These calculated values have been blurred a little, so none is exact.

When As_Ge at the a-Ti<sub>0.50</sub>(Si,Ge)0.50/Si<sub>0.5</sub>Ge<sub>0.5</sub> contact (plane 4, site 3, 1 Ge + 3 Si neighbours, sample 6) is treated with approximate r2SCAN (VASP, relaxed, k points: 4), the segregation energy from the bulk is -0.56 eV.
Our approximate r2SCAN+rVV10 with HSE06 band edges estimate of the valence offset (film less substrate) for the perovskite CaSnO<sub>3</sub> (100)/La<sub>2</sub>Zr<sub>2</sub>O<sub>7</sub> (110) heterojunction is about -0.5 eV.
The binding energy (positive if they attract) (Fermi level at the conduction band's bottom) that approximate HSE06 hybrid DFT assigns to S on C's site next to a vacancy of C in 4H-SiC (P63mc) is 2.57 eV.
For N on O's site next to Si on Hf's site in monoclinic HfO2 (P21/c), the approximate HSE06 hybrid DFT metastable transition level below conduction band (+1/0) is about 3.3 eV.
At the approximate HSE06 hybrid DFT level, the segregation energy (from the interior of Si0.75Ge0.25) for C_Ge or C_Si at the Si<sub>0.75</sub>Ge<sub>0.25</sub>/Si(001) interface (1.69×10¹⁴ cm⁻²) (remark: the alloy is an ordered stand-in) is about -0.1 eV.
